These calculated values have been blurred a little, so none is exact.

The approximate r2SCAN+rVV10 with HSE06 band edges data give the conduction band offset of Mo0.25W0.75Se2 with respect to WS2 for a bilayer with W0.75Mo0.25Se2 on top of WS2 as about -0.17 eV.
The entry for a substitutional In impurity (Ge or Si site) at the Ge-on-Si(001) interface (0.84×10¹⁴/cm²) records the approximate r2SCAN energy of segregation from the silicon interior to the interface as -0.40 eV.
Approximate HSE06 | vacancy-mediated Hf diffusion on the Y sublattice in rhombohedral YOF (charge state -2) | migration barrier in the (0 0 1) plane | 2.90 eV
For the AgTaO3–YScO3 heterointerface, pseudomorphic on La0.5Bi0.5ScO3(001), the valence band offset of AgTaO3 with respect to YScO3 at the approximate dielectric-dependent hybrid + SOC level of theory is 0.6 eV.
If you need the segregation energy from bulk In0.5Al0.5P for magnesium incorporated on aluminum, gallium or indium sites at the interface between In0.5Al0.5P and the In0.5Ga0.5P(001) substrate (1.55×10¹⁴/cm²), approximate r2SCAN gives -0.09 eV.
With exchange and correlation described by approximate HSE06, the metastable (3−/2−) triple acceptor level below the conduction band for the complex formed by a native O interstitial and a W atom occupying a Hf lattice site in monoclinic ordered Hf0.5Zr0.5O2 (Pc, monoclinic, alloy with ordered site occupancy) is 0.10 eV.
The short answer is that the approximate HSE06 + SOC energy change on segregation from the bulk for Sn for Si in plane 1 (site 1, with 2 Ti and 5 Si as neighbours) at a contact of amorphous Ti0.62Si0.38 on Si, sample 2 is 0.1 eV.
In the approximate HSE06 description of Pb in place of Ge or Si at the interface of Ge on Si(001) (1.69×10¹⁴ per cm²), the energy of segregation from the germanium interior to the interface is 0.03 eV.
What does approximate r2SCAN give for the binding energy (Ca_Y[1−] + Ge_Y[3−] → (Ca_Y-Ge_Y)[4−], energy released on pairing) of the complex formed by a Ge atom occupying an Y lattice site and a Ca atom occupying an Y lattice site in C-type Y2O3 (remark: some electrons of Ca_Y–Ge_Y(-4) may be the host's own; some electrons of Ge_Y(-3) may be the host's own)? -0.95 eV.
At the approximate HSE06 level, the metastable (1−/0) acceptor level below the conduction band for the complex formed by a La atom occupying a Zr lattice site and an Al atom occupying a Zr lattice site in monoclinic ZrO2 (remark: the host may rearrange around Al_Zr–La_Zr(0)) is 3.58 eV.
[approximate HSE06 + SOC] The conduction band offset of In0.625Al0.25Ga0.125As0.8125P0.1875 with respect to In0.75Al0.25As for the Al0.25In0.75As–In0.625Al0.25Ga0.125As0.8125P0.1875 heterointerface, pseudomorphic on InP(001) is 0.3 eV.
Using approximate r2SCAN, we find that the relative energy of the most stable configuration found at 3.76 Å separation (q = 0, closest pair set to zero) for Al on Si's site next to F on O's site in Si2N2O (Cmc21) is about 0.85 eV.
Question: For the complex formed by a N atom occupying an O lattice site and an Al atom occupying an Y lattice site in cubic Y2O3 (Ia-3, cubic), what is the relative energy of the most stable configuration found at 4.97 Å separation (q = -1, closest pair set to zero) in approximate r2SCAN? Answer: 0.3 eV.
The binding energy (Si_La[1+] + Si_La[1+] → (Si_La-Si_La)[2+], energy released on pairing) for the complex formed by a Si atom occupying a La lattice site and a Si atom occupying a La lattice site in hexagonal La2O3, according to approximate PBE0, is about 0.11 eV.
In approximate r2SCAN, the ΔG_seg at grain boundaries associated with a solid solution of carbon in cobalt at a temperature of 750 K is about -0.91 eV.
We consider a substitutional Sb impurity (Ge or Si site) at the Ge-on-Si(110) interface (0.8×10¹⁴/cm²), for which the approximate r2SCAN energy of segregation from the silicon interior to the interface is 0.01 eV.
